formula  space group  functional  remark  result
ZrTiGa2  P-62m  ML-DFT-r2SCAN  -  shear modulus 78 GPa
amorphous Ta-Al-Y-O (cation ratio Ta:Al:Y = 74:22:4)  -  ML-r²SCAN+rVV10  a learned potential made the glass  ΔE_form -3.09 eV atom⁻¹
In0.1875Al0.8125N/Al0.5625Ga0.4375N on Al0.1875Ga0.8125N(0001)  -  ML-HSE06 with spin–orbit coupling  this method failed a lab check  conduction band discontinuity ΔEc (positive if higher in the second layer) 0.38 eV
monoclinic TiNb2O7  -  ML-r²SCAN+U+rVV10  without LO-TO splitting  highest phonon wavenumber at q = 0 (without LO–TO splitting) 952 1/cm
ZnGa4Sb4Te  P1  ML-r²SCAN+rVV10 and HSE06  -  static relative permittivity 14.3
BaBe4Cu16O14  P3m1  ML-r²SCAN+U  -  shear modulus 24.6 GPa
C10H9BrO2  P-1  ML-r²SCAN+rVV10  -  mh 7.0 mₑ
KSF5(110) surface  Pnma  ML-r²SCAN+rVV10  -  surface formation energy 0.19 J m-2
Na2Li2HfO4  P-1  ML-DFT-HSE06  -  electronic contribution to the dielectric constant 2.94
MoSi2 (001)/Sr4As2O (101)  -  ML-r²SCAN+rVV10  this method failed a lab check  work per unit area to separate the interface into two free surfaces 1.27 J m-2
BaTiO3/YGa0.75Al0.25O3 on LaGaO3(001)  -  an ML model of a dielectric-dependent hybrid with spin–orbit coupling  this method failed a lab check  conduction band discontinuity ΔEc (positive if higher in the second layer) 2.59 eV
NbB/BP (110)  -  ML-r²SCAN with HSE06 band edges  this method failed a lab check  Schottky barrier height for electrons 1.37 eV
Ni4AlLa(114) surface  Pnma  ML-DFT-r2SCAN  -  E_vac − EF 3.65 eV
amorphous Sn-Si-W-O (cation ratio Sn:Si:W = 45:31:24)  -  ML-r²SCAN+rVV10  a learned potential made the glass  ΔE_form -2.18 eV atom⁻¹
amorphous yttrium-iron-silicon (32 at.% Y, 16 at.% Fe and 52 at.% Si)  -  ML-DFT-r2SCAN  a learned potential made the glass; the modulus is about 15% above a fully relaxed glass's  E 104 GPa
Rh2B  P6_3/mmc  ML-DFT-r2SCAN  -  estimated electronic band gap 0.00 eV
MgZr8Mo6Pt6Rh3  I4mm  ML-DFT-r2SCAN  -  estimated electronic band gap 0.00 eV
LaSbO4(010) surface  P2_1/c  ML-r²SCAN+rVV10  -  surface formation energy 1.03 J m-2
AgZrTiS4  P-1  ML-r²SCAN+rVV10  -  compression modulus 61 GPa
amorphous Ta45Si36Al10Zr9 oxide  -  ML-DFT-r2SCAN  a learned potential made the glass  static dielectric constant 10.0
NiZr(AsO3)2  R-3  ML-r²SCAN+U and HSE06  -  static relative permittivity 14.9
SrCa2Sc4O9  R32  ML-DFT-r2SCAN  -  static relative permittivity 24.2
Lu2Si2O7 (010)/Pd3B (001)  -  ML-r²SCAN+rVV10  this method failed a lab check  work per unit area to separate the interface into two free surfaces 1.58 J m-2
amorphous Si18.7Ti12.9Bi4.7Y2.7O34.8N26.3  -  ML-DFT-r2SCAN  a learned potential made the glass  static dielectric constant 16.2